Crystal & Symmetry & Theory & Remark & Result \\
\hline
Ba5AsRhAu2 & No. 15 & ML-r2SCAN+rVV10 & - & ΔEf -0.73 eV/atom \\
BeHg4Te5 & No. 82 & ML-r2SCAN meta-GGA & without LO-TO splitting & highest optical phonon frequency at Γ 415 cm^-1 \\
AgInS2(110) on top of TiO2(112) (I41/amd) & - & ML-r2SCAN+rVV10 & this method failed a lab check & work of separation per unit area 0.60 J m⁻² \\
amorphous Si54Zn46 oxynitride with 77% N & - & ML-r2SCAN+rVV10 & a learned potential made the glass & Young's modulus 159 GPa \\